Estimates, from a fitted model

# ML-estimated atomic volume Ω [Å³]; ML-estimated modulus of rigidity [gigapascals]; ML-estimated Young modulus [GPa]
MnCdPd2O6 = 11.41 54 140
SnNa3CsO4 = 17.17 21.5 55
K2GdO4F4 = 15.94 13.9 36
SbBr2 = 33.3 7.5 19
CdB2Se4 = 20.3 27.8 71
Fe3Sn0.04Si0.96 = 11.40 84 210
FeRbSeO4F = 15.55 22.7 59
AgAuCs2F6 (Fm-3m, cubic) = 18.95 13.1 35
SmSCl = 23.9 28.5 71
CoH7C8S2I = 13.33 6.0 16
KNiAs3O9 = 14.23 30.1 77
CsMnH2Cl4O = 21.9 6.2 16
K8AlAs5Pb = 32.2 10.7 27
B1.83Na0.17CuO4 = 9.19 83 210
MgH10C3TeN2 = 11.13 7.8 20
H2C4Li3ClOF6 = 11.65 8.5 21